Surrogate-model predictions

Compound  Theory  Work of separation [J/m²]
P6/mmm TaB2(10-12)/Pm-3m Cu3Au(110) stack  ML-estimated r²SCAN+rVV10  3.69
Pm-3m ScAl3(110)/Fm-3m Pt(110) stack  ML-estimated r²SCAN+rVV10  6.46